## Sr6ZrO8 [Fm-3m, #225], copper interstitial defect
an ML model of the study of a defect (r2SCAN, against HSE06's band edges) results
remark: further charges may be stable
E_form (mid-gap Fermi level, growth conditions favoring the defect): 1.4 eV